Predictions of a model fitted to DFT for possibly hypothetical materials:

* wurtzite-derived WZn3N4, nickel at the zinc position: ML-DD-RSH-CAM (remark: further charges may be stable) (+1/0) CTL above the VBM 1.1 eV
* non-crystalline SiO2–Ta2O5–La2O3 (78 mol% SiO2, 17.7 mol% Ta2O5, 4.3 mol% La2O3): ML-r2SCAN meta-GGA (remark: a learned potential made the glass) estimated band gap (tail states included) 4.0 eV
* ScTm3S6 (P-1): ML-r2SCAN meta-GGA modulus of elasticity in shear 38 GPa
* Ba5IrIn (C2/c), neutral Ba vacancy, Ba-rich: ML-r2SCAN meta-GGA E_form 1.2 eV